Output of a DFT surrogate for materials that may not exist (not first-principles results):

ML-hybrid DFT (HSE06) predicts that CuTlMnTeHO5 (C2, No. 5) has a reflectance below the gap of 0.128.

ML-r²SCAN+U and HSE06 gives ScCoBi2O6 (C2, No. 5) a reflectance below the gap of 0.169.